These calculated values have been blurred a little, so none is exact

Formula	Space group	Case	Method	Remark	Association energy (neutral defects, energy released on pairing) [eV]
monoclinic hafnium oxide	P21/c, no. 14	Ba-Mg pair (BaHf–MgHf)	approximate HSE06 hybrid DFT	the host may rearrange around Ba_Hf–Mg_Hf(0); the host may rearrange around Ba_Hf(0)	1.77